Estimates from a network trained on simulations for known or invented materials (not calculations).

compound, space group, case, theory, result
scandium copper silicide (Sc₃CuSi₂), #62, -, ML-r2SCAN+rVV10, largest principal value of ωp 2.16 eV
strontium copper selenide (Sr₂Cu₂Se₃), #12, at a temperature of 300 K, ML-r2SCAN, lattice thermal diffusivity 1.09 mm²/s